ML-HSE06 with spin-orbit coupling where it matters, over all directions predicts that Zn2GaO2N (Cmc21) has a CBM effective mass of 0.23 m_e.